{"compound": "GaKAsH", "space_group": "P3m1, #156", "method": "ML-DFT (r2SCAN)", "predicted band gap E_g [eV]": 1.5}
{"compound": "Ca3MoO6", "space_group": "P21/c", "method": "ML-r2SCANh", "static k value": 28}